Read every value below as a machine-learned estimate of what the stated method would give, not as a calculation or measurement. Some random noise has been added.

Modelling the Pd adatom and an added Pt atom on top of the layer side by side in monolayer MoSe2 (remark: all defects neutral) with ML-estimated HSE06, one finds that the binding energy is about 1.33 eV.
Property: neutral-pair binding energy; system: a single C atom replacing F with a vacant F site as its nearest neighbour in CaF2 (Fm-3m); ML-estimated HSE06 value: 1.7 eV.
We consider an interface between amorphous Sc0.8Y0.2O1.5 and Si(001) containing interstitial Hf (remark: an idealized interface; a learned potential made the glass), for which the ML-estimated r2SCAN best-site segregation energy is -2.5 eV.
The entry for the dopant-decorated vacancy SbV in Si after capturing one Cl atom in an interstitial position records the ML-estimated HSE06 capture energy (drop in energy on adding one neutral interstitial to the neutral cluster) as 3.4 eV.
